Neither calculated nor measured, every value below is a machine-learned model's estimate of what the named method would find. Some random noise has been added.

The E<sub>bind</sub> (neutral pair from neutral constituents, energy cost of separating the pair) for Sr on Ge's site next to interstitial Co in diamond-cubic Ge (Fd-3m), according to ML-predicted HSE06 hybrid DFT, is 2.16 eV.
The ML-predicted HSE06 hybrid DFT binding energy (neutral pair from neutral constituents, energy released on pairing) for the Mo–O complex (Mo_i–O_i) in 2H-WSe2 (P63/mmc) is 2.36 eV.
Turning to an overlayer of Ni (111) on ZrN (110) (rock salt structure) with C at 2.3 atoms per nm² at the buried interface (remark: this method has passed no lab check, and failed one on pairs that react), the ML-predicted r2SCAN+rVV10 relaxed separation work amounts to 3.74 J m⁻².
If you need the segregation energy (minimum dopant energy over interface sites minus its energy within the semiconductor) for the a-Sn0.6Zn0.4O1.6/Si (001) heterointerface hosting an interstitial Ru atom (remark: an idealized interface; a learned potential made the glass), ML-predicted r2SCAN meta-GGA gives about -0.10 eV.
In ML-predicted HSE06 hybrid DFT, the binding energy (positive if they attract) (between neutral defects) associated with a P–Zr defect pair (P_O–Zr_i) in cuprite Cu2O is about 1.7 eV.
Applied to a single Zr interstitial placed at the CuAl-on-Si (001) interface (remark: an idealized interface), ML-predicted r2SCAN meta-GGA gives the minimum segregation energy (interface minus semiconductor interior, at the most favourable site) as -2.4 eV.
For the interface between CuZn (110) and Mo2C (111) (ζ-Fe2N structure) containing 1.3e15 B atoms per square centimetre (remark: this method has passed no lab check, and failed one on pairs that react), the relaxed interfacial work of separation expected from ML-predicted r2SCAN+rVV10 is 2.6 J m⁻².
For TiN (001) on VB (111) (CrB structure) with 0.42 ML of Cl between them (remark: not checked against measurements), ML-predicted r2SCAN meta-GGA gives the relaxed work of separation as 0.4 J m⁻².
For the Zr interstitial at the buried interface of PdSn-covered Si (111) (remark: an idealized interface), we find the ML-predicted r2SCAN meta-GGA segregation energy (minimum dopant energy over interface sites minus its energy within the semiconductor) to be about -3.21 eV.
Entry for a beryllium–sodium defect pair ($\mathrm{Be_{Ge}}$–$\mathrm{Na_{Si}}$) in zinc-blende SiGe (compositionally ordered alloy): ML-predicted HSE06 hybrid DFT E$_{b}$ (positive means attraction) for neutral defects = 1.5 eV.
The short answer is that the ML-predicted HSE06 hybrid DFT binding energy (positive if they attract) (between neutral defects) for Li substituting for Si neighboring Cd substituting for Si in Si2N2O (Cmc21) is 2.0 eV.
